This document contains no calculations or measurements, only machine-learned estimates of what each named method would give. Some random noise has been added.

This section concerns Sb on the O sublattice in the first coordination shell of an extra Ag atom between lattice sites in wurtzite BeO (remark: all defects neutral), whose defect-pair binding energy in ML-estimated HSE06 is about 4.0 eV.
Estimated interfacial segregation energy for an interstitial Na atom at the interface between TaMoN and Ge(001) (remark: an idealized interface) (ML-estimated r2SCAN): -2.3 eV.
The ML-estimated r2SCAN+rVV10 number for the relaxed separation work (lower of the values for leaving the impurity on the film or on the substrate) of the Pb(001)/Ta-ended aluminium diboride-type TaB2(0001) stack with B at 1.75 monolayer coverage between the layers (remark: this method has passed no lab check, and failed one on pairs that react) is 2.0 J/m2.
Entry for one Sb atom in place of a host Ge atom with Pd occupying one Ge site as its nearest neighbour in SiGe: ML-estimated HSE06 binding energy (drop in energy from two distant neutral defects to one neutral pair) = 1.55 eV.
For one P atom in place of a host O atom directly beside As at a site normally held by O in crystalline InGaZnO4, with Ga and Zn ordered in rows (remark: all defects neutral), the ML-estimated HSE06 defect-defect binding energy is about 0.9 eV.
What does ML-estimated HSE06 give for the pair binding strength (energy by which the neutral pair lies below its separate neutral constituents) of a single As atom replacing Zn with the Zn vacancy as its nearest neighbour in zinc-blende ZnTe? about 2.5 eV.
If ML-estimated HSE06 is used for N at a site normally held by P directly beside Ba on the In sublattice in InP, the resulting pair dissociation energy (energy needed to split the neutral pair into isolated neutral defects) is 1.2 eV.
The table lists the ML-estimated r2SCAN segregation energy (dopant energy at the best interface site minus that inside the semiconductor) for an interface between HfN and Si(111) containing interstitial Zr (remark: an idealized interface) as -1.4 eV.
Density functional theory with ML-estimated HSE06 puts the pair binding energy for Cr substituting for Cd and Li substituting for Cd side by side in CdTe (remark: all defects neutral) at 1.5 eV.
Applied to the Be-on-Si substitution located at the Si(110)/Sn (white tin) boundary (remark: an idealized interface), ML-estimated r2SCAN gives the segregation energy (negative when the best interface site is more stable than a site inside the semiconductor) as about -1.2 eV.
The ML-estimated r2SCAN number for the dopant segregation energy of an interface between Pt (fcc) and SiGe(001) containing interstitial Sc (remark: an idealized interface) is -3.5 eV.
With ML-estimated r2SCAN, the minimum segregation energy (interface minus semiconductor interior, at the most favourable site) for a single Fe interstitial located at the Ge(001)/Ag boundary (remark: an idealized interface) is -1.7 eV.
Note that the ML-estimated HSE06 pair binding energy (energy of the isolated neutral defects minus that of the neutral pair) for Au on the Si sublattice in the first coordination shell of H substituting for Si in SiGe, ordered as zinc blende (the real alloy is random) is about 0.3 eV.
The predicted relaxed work of separation (cost per unit area of detaching the film, with the impurity on the more favourable face) for a layer of Cu3Au(111) on a substrate of ZrO2(101) (tetragonal zirconia structure) with 4.4e14 Cl atoms per square centimetre sandwiched between them (remark: this method failed a lab check: a work of adhesion's change between two substrates), using ML-estimated r2SCAN+rVV10, is 0.4 J/m2.
